Surrogate-model predictions

surrogate DFT-HSE06 run on C-type Y₂O₃, Cl at the O position neighboring F at the O position (ClO–FO) finished: pairing energy (Cl_O (q = -1) + F_O (q = -1) ⇌ (Cl_O–F_O) (q = -2), positive means attraction) = 0.22 eV
ML-predicted DFT-HSE06 run on HfO2 [Pca21], S on O's site next to Sn on Hf's site finished: pairing energy (S_O (q = 0) + Sn_Hf (q = 0) ⇌ (S_O–Sn_Hf) (q = 0), positive means attraction) = 0.65 eV
ML-predicted DFT-HSE06 run on α-Al₂O₃, K at the Al position neighboring Cr at an interstitial site (K_Al–Crᵢ) finished: pairing energy (K_Al (q = -1) + Crᵢ (q = +3) ⇌ (K_Al–Crᵢ) (q = +2), positive means attraction) = 2.4 eV
surrogate DFT-HSE06 run on monoclinic ZrO2 [P21/c], Hf on Zr's site next to interstitial Ni finished: pairing energy (Hf_Zr (q = 0) + Niᵢ (q = 0) ⇌ (Hf_Zr–Niᵢ) (q = 0), positive means attraction) = 0.06 eV